Under ambient conditions, Zr0.2Ta0.8B2 has an ML-estimated microhardness of 1750 HV.
Under ambient conditions, AlLiS2 has an ML-estimated microhardness of 264 HV.
Under ambient conditions, Ag7Sr0.75Eu0.25Se6 (Pna2_1) has an ML-estimated microhardness of 378 HV.
Under ambient conditions, K9SbTe6 (I4/mcm) has an ML-estimated microhardness of 144 HV.
Under ambient conditions, C5MoPtSmTaZr has an ML-estimated microhardness of 598 HV.